Estimated by a model fitted to DFT

We ran ML-HSE06 on the Y$_{Hf}$–K$_{i}$ pair in monoclinic HfO$_2$ (remark: shallow levels aren't counted) and found that its transition level (-2/0) above E$_v$ is 5.68 eV.